Surrogate-model predictions

Crystal & Space group & Case & Functional & Remark & Result \\
\hline
GaSb & - & Hf_Ga with a neighbouring V_Ga [+2], zinc-blende & ML-HSE06 & - & rate-limiting migration barrier 1.89 eV \\
monoclinic HfO2 & P21/c & As at an O site paired with a La_Hf substitution & surrogate HSE06 & - & binding energy associated with As_O(+2) + La_Hf(-1) → As_O–La_Hf(+1) 1.07 eV \\
α-Al2O3 & - & Cr interstitial and the Be_i defect side by side & surrogate HSE06 & - & pair binding energy at total charge +4 -1.06 eV \\
bulk 2H-WSe2 & - & nearest-neighbour configuration of the Be_i defect and a single Si atom replacing W & ML-predicted HSE06 & - & binding energy of the 0 complex 2.28 eV \\
cubic Sc2O3 & - & Ba_Sc-Zr_Sc complex & ML-estimated HSE06 & - & energy lowering upon pairing, Ba_Sc(+1) + Zr_Sc(+1) → Ba_Sc–Zr_Sc(+2) -0.05 eV \\
rutile SnO2 & - & F on O's site next to Zr on Sn's site & surrogate HSE06 & - & complex binding energy, F_O(+1) + Zr_Sn(0) → F_O–Zr_Sn(+1) 0.18 eV \\
wurtzite AlN & P63mc & In on the Al sublattice as a nearest neighbour of C substituting for N & estimated HSE06 & - & complex binding energy, C_N(0) + In_Al(0) → C_N–In_Al(0) 0.36 eV \\
4H-SiC & P63mc & palladium in place of one silicon atom next to silicon at a carbon site & ML-estimated HSE06 & - & binding energy in the neutral charge state 1.32 eV \\
anatase TiO2 & I41/amd & nearest-neighbor pair of Zr on the Ti site and substitutional In on the Ti sublattice & estimated HSE06 & shallow levels aren't counted & location of ε(+1/0) above the valence band edge 0.71 eV \\
alpha-quartz GeO2 & - & extra H atom between lattice sites with the Mo-on-Ge substitution as its nearest neighbour & ML-estimated HSE06 & - & binding energy (positive if they attract) (Mo_Ge(+2) + H_i(+1) → Mo_Ge–H_i(+3)) -1.12 eV \\
SiO2 & P3221 & Y interstitial in charge state +3, α-quartz & ML-HSE06 & - & migration barrier 0.5 eV \\
beta-Si3N4 & - & C on N's site next to Y on Si's site & estimated HSE06 & shallow levels aren't counted & thermodynamic charge transition level (+1/0) from the valence band 0.75 eV \\
β-Ga2O3 & C2/m & interstitial H next to interstitial vanadium (V, which isn't a vacancy) & ML-predicted HSE06 & - & binding energy E$_{b}$ for H$_{i}^{+1}$ + vanadium$_{i}^{+2}$ -> (H$_{i}$–vanadium$_{i}$)$^{+3}$ (positive if bound) -0.59 eV \\
zinc-blende GaAs & F-43m & complex of S on the As sublattice and a single F atom replacing As at nearest-neighbour separation & surrogate HSE06 & shallow levels aren't counted & transition level above valence band (+1/-1) 1.03 eV \\
MgO & Fm-3m & Sr on the Mg site beside an Al atom occupying a Mg site & surrogate HSE06 & - & Fermi-level-dependent binding energy at the conduction band's bottom 0.16 eV \\
silicon & - & Ge on the Si sublattice in the first coordination shell of the Mg-on-Si substitution & ML-predicted HSE06 & - & binding energy (Fermi level at the valence band's top) 0.29 eV \\